Estimates, from a fitted model

Columns: ML-estimated high-frequency relative permittivity; ML-estimated polycrystalline bulk modulus [GPa]
ordered Rb1.5Li1.5BiBr6 is 3.60, 13.7
cubic perovskite CsMgF3 is 2.13, 56
CeBeTe3 is 10.3, 42.9
RbFePdCl5 is 3.57, 16.2
Sb2Te2.18S0.82 is 36.2, 39.1
PrZnB5O10 is 3.07, 163
Nd2Re2O7 is 5.7, 170
Y2ZnO4 is 3.61, 136
Tb3CrO6 is 4.08, 166
Cs6CoSe4 is 3.84, 16.2
Cr6Ga2Hg3Se15 is 9.9, 70
Rb5Cd2Bi3Te4S5 is 7.5, 27.0
MnBi0.2Sb1.8Te4 is 30.0, 30.2
SnSO is 5.5, 60
RbAlS2 is 3.54, 24.6
Pr2(GeN2)3 is 5.8, 141
Cs2Se is 3.83, 13.8
Sc0.64In0.13Ga0.23N0.97F0.03 is 7.2, 187
Al0.15In0.85P is 8.9, 72
Ca2NdAlO5 is 3.69, 133
CuTe6S13 is 9.1, 19.9
LiTaSiSe5 is 7.7, 26.8
Ge3P4 is 11.9, 52
HfBr2.4F1.6 [C2/c] is 3.19, 20.8
Sr3As2 is 7.9, 39.4
AlAs3O9 is 2.85, 47.1
HfGdF7 is 2.15, 54
Cd4Ga2Cu6Sn3Se16 is 8.4, 52
Mn7AuBr12 is 4.04, 20.6
BaCu2GeO4 [P31] is 3.82, 81
Rb2Co3Se4 [Fmmm] is 5.6, 25.3
AgF0.97Cl0.03 is 3.09, 69